Rough figures, taken from calculations and perturbed at random.

Evaluating the change in electron barrier height (ΔΦB,n) for Si-site B at the junction of amorphous Ti₀.₅₀Si₀.₅₀ with Si (sample no. 7, layer 1, site no. 3, local environment: 4 Ti, 2 Si) with approximate r²SCAN (Ansatz, on VASP's structure, k points: 4) gives about 0.0 eV.
Estimated change in electron barrier height (ΔΦB,n) for B for Si in plane 1 (site 3, with 3 Co and 2 Si as neighbours) at a contact of amorphous Co0.50Si0.50 on Si, sample 4 (approximate r²SCAN (VASP, relaxed)): about 0.02 eV.
For reference, the approximate r²SCAN (VASP, unrelaxed, cutoff ev: 450, datasets: semicore, k points: 6) change in electron barrier height (ΔΦB,n) for Ga_Si at the a-Ti₀.₃₃Si₀.₆₇/Si contact (plane 2, site 2, 4 Si neighbours, sample 4) is 0.3 eV.
The change in electron barrier height (ΔΦB,n) for B_Si at the a-Ti₀.₃₃Si₀.₆₇/Si contact (plane 3, site 1, 4 Si neighbours, sample 3), according to approximate r²SCAN (Ansatz, unrelaxed), is about 0.7 eV.
When P for Si in plane 4 (site 1, with 3 Ge and 1 Si as neighbours) at a contact of amorphous Ti0.50(Si,Ge)0.50 on Si0.5Ge0.5, sample 7 is treated with approximate HSE06 with spin–orbit coupling, the change in electron barrier height (ΔΦB,n) is -1.11 eV.
For reference, the approximate HSE06 with spin–orbit coupling change in electron barrier height (ΔΦB,n) for phosphorus incorporated in the film on the silicon site surrounded by 1 nickel and 3 silicon atoms (site 1) in sample 3 of silicon contacted with amorphous Ni₀.₅₀Si₀.₅₀ is -0.12 eV.
The approximate r²SCAN (VASP, relaxed, k points: 4, spin orbit: False) number for the change in electron barrier height (ΔΦB,n) of Sb for Si in plane 4 (site 1, with 4 Si as neighbours) at a contact of amorphous Ni0.50Si0.50 on Si, sample 1 is about -0.70 eV.
